Crystal, Space group, Theory, Remark, Result
GdVNi3Hg30Te24Se12, P21/m, ML-r²SCAN+rVV10, -, bulk modulus 37.2 GPa
Ga0.1875In0.8125As/Ga0.4375Al0.5625Sb heterostructure on AlSb(110), -, ML-HSE06 with spin–orbit coupling, this method failed a lab check, hole barrier from the first layer into the second -0.26 eV
Nd4Y4Br3N3O2, P4mm, ML-DFT (r2SCAN), without LO-TO splitting, top optical phonon 504 cm⁻¹
Na15Ca9NiP6O31, P-1, ML-r²SCAN+U, without LO-TO splitting, top optical phonon 1050 cm⁻¹